Surrogate-model predictions for materials that may not exist.

[ML-r2SCAN+rVV10] Sc(0001)/Co-terminated CoSi(111) (remark: this method failed a lab check): work of separation = 4.14 J m⁻²
[ML-r2SCAN+rVV10] Cu(001) on KMgF3(110) (cubic perovskite structure) (remark: this method failed a lab check): work of separation = 0.56 J m⁻²